Surrogate-model predictions

## P42/n Zr3Ge(100) on Pnma Ca2GeO4(010)
ML-r2SCAN+rVV10 results
remark: this method failed a lab check: work of separation
work of separation: 1.75 J/m²

## film of CdZnTe2(112) [zincblende (110)] on tin selenide (100) [Pnma]
ML-r2SCAN+rVV10 results
work of separation: 0.26 J/m²

## film of aluminum(111) on LaCuO2(01-12)
ML-r2SCAN+rVV10 results
remark: this method failed a lab check: work of separation
work of separation: 1.22 J/m²

## film of titanium aluminide (110) on K2PtS2(001)
ML-r2SCAN+rVV10 results
remark: this method failed a lab check: work of separation
work of separation: 0.31 J/m²

## P42/mnm RuO2(100) on P4/nmm PaAs2(001)
ML-r2SCAN+rVV10 results
work of separation: 2.96 J/m²

## film of tantalum carbide (100) on zinc chloride (100)
ML-r2SCAN+rVV10 results
remark: this method failed a lab check: work of separation
work of separation: 0.85 J/m²

## Fm-3m Pb(111) on Fm-3m Pt(110)
ML-r2SCAN+rVV10 results
work of separation: 3.32 J/m²

## Pm-3m YZn(110) on Pm-3m TmIn3(100)
ML-r2SCAN+rVV10 results
work of separation: 2.14 J/m²

## film of CaMg2Sb2(0001) on lithium selenide (111)
ML-r2SCAN+rVV10 results
work of separation: 0.44 J/m²

## film of Gd2BiO2(101) on nickel(II) sulfide (02-21)
ML-r2SCAN+rVV10 results
work of separation: 1.8 J/m²

## film of AuSn(10-10) on tantalum diboride (10-11)
ML-r2SCAN+rVV10 results
work of separation: 1.33 J/m²

## film of Ba2BiSbO6(10-14) on bismuth indate (010)
ML-r2SCAN+rVV10 results
work of separation: 1.54 J/m²

## film of SrSn(111) on Mo2GaC(0001)
ML-r2SCAN+rVV10 results
work of separation: 2.67 J/m²

## Fd-3m Bi2Ir2O7(100) on Pnnm CuSe2(010)
ML-r2SCAN+rVV10 results
work of separation: 0.69 J/m²

## film of TaIr3(100) on zinc indium selenide (100)
ML-r2SCAN+rVV10 results
remark: this method failed a lab check: work of separation
work of separation: 2.62 J/m²

## film of hexagonal cadmium sulfide (10-10) on cadmium telluride (100)
ML-r2SCAN+rVV10 results
work of separation: 0.47 J/m²

## film of YGe3(010) on magnesium telluride (11-20)
ML-r2SCAN+rVV10 results
remark: this method failed a lab check: work of separation
work of separation: 0.75 J/m²

## film of TbMg(100) on aluminum phosphide (110)
ML-r2SCAN+rVV10 results
remark: this method failed a lab check: work of separation
work of separation: 2.3 J/m²

## platinum(001) on top of B-terminated ditantalum boride (001)
ML-r2SCAN+rVV10 results
remark: this method has passed no lab check, and failed one on pairs that react
work of separation: 5.28 J/m²

## film of potassium bromide (100) on magnesium silicide (110)
ML-r2SCAN+rVV10 results
work of separation: 0.3 J/m²

## film of niobium digermanide (0001) on LiAlSi(110)
ML-r2SCAN+rVV10 results
remark: this method failed a lab check: work of separation
work of separation: 1.89 J/m²

## film of tantalum(110) on dicalcium silicide (100)
ML-r2SCAN+rVV10 results
remark: this method failed a lab check: work of separation
work of separation: 1.67 J/m²

## film of Sc5Si3(10-10) on germanium(110)
ML-r2SCAN+rVV10 results
remark: this method failed a lab check: work of separation
work of separation: 2.8 J/m²

## film of MgAu(100) on Rb2Se3(110)
ML-r2SCAN+rVV10 results
remark: this method failed a lab check: work of separation
work of separation: 1.44 J/m²

## cadmium(0001) on top of 4H-structured silicon carbide (11−20)
ML-r2SCAN+rVV10 results
remark: this method failed its lab check
work of separation: 1.41 J/m²

## film of palladium(111) on SrAg5(0001)
ML-r2SCAN+rVV10 results
work of separation: 3.09 J/m²

## film of YNiBi(110) on BST50(100) [perovskite (110)]
ML-r2SCAN+rVV10 results
work of separation: 1.4 J/m²

## P63/mcm Nb5N6(10-10) on Cmce Ta3I7(001)
ML-r2SCAN+rVV10 results
remark: this method failed a lab check: work of separation
work of separation: 0.88 J/m²

## film of tantalum disilicide (0001) on bismuth niobate (010)
ML-r2SCAN+rVV10 results
remark: this method failed a lab check: work of separation
work of separation: 1.08 J/m²

## film of HfMo2(110) on palladium(111)
ML-r2SCAN+rVV10 results
work of separation: 5.21 J/m²

## film of Bi4Se3(0001) on nickel disilicide (110)
ML-r2SCAN+rVV10 results
work of separation: 0.67 J/m²

## film of copper(110) on Sr2Sn(101)
ML-r2SCAN+rVV10 results
remark: this method failed a lab check: work of separation
work of separation: 1.88 J/m²